Calculated results with some random noise added

compound	space group	system	method	remark	result
monoclinic ZrO2	-	substitutional Mg on the Zr site with the Ca-on-Zr substitution as its nearest neighbour	approximate HSE06	-	binding energy at E_F = mid-gap -0.54 eV
monoclinic HfO2	-	1NN complex of a single In atom replacing Hf with the O monovacancy	approximate HSE06	-	-1/-2 level relative to the VBM 5.37 eV
4H-SiC	-	P-on-Si substitution in the first coordination shell of a single O atom replacing C	approximate HSE06	-	binding energy of the complex formed via O_C(0) + P_Si(+1) → O_C–P_Si(+1) 1.27 eV
α-Al2O3	-	interstitial Cu	approximate HSE06	-	location of ε(+3/+2) above the valence band edge 0.23 eV
wurtzite AlN	-	O in place of one N atom next to Ti replacing an Al atom	approximate HSE06	-	binding energy (positive if they attract) (O_N(+1) + Ti_Al(0) → O_N–Ti_Al(+1)) 0.3 eV
wurtzite GaN	P63mc	Ga vacancy paired with the N monovacancy at nearest-neighbour distance	approximate HSE06	a lower state of v_Ga–v_N(+2) may be missing	thermodynamic +3/+2 level above the valence band -0.07 eV
zinc-blende GaAs	-	1NN complex of the Cu_Ga substitutional defect with the In-on-Ga substitution	approximate HSE06	-	fixed-charge binding energy for Cu_Ga(0) + In_Ga(0) → Cu_Ga–In_Ga(0) 0.13 eV
Y2O3	Ia-3	+2 state of vacancy-mediated S_O (V_O partner), bixbyite	approximate HSE06	-	kinetic barrier to long-range diffusion (in all three dimensions) 2.6 eV
β-Ga2O3	-	complex of Zn replacing a Ga atom and a H atom at an interstitial site	approximate HSE06	-	binding energy when E_F lies at the host's own trapped hole's level -0.14 eV
bixbyite In2O3	-	F in place of one O atom paired with a F atom occupying an O site	approximate HSE06	-	energy gain upon F_O(+1) + F_O(+1) → F_O–F_O(+2) 0.1 eV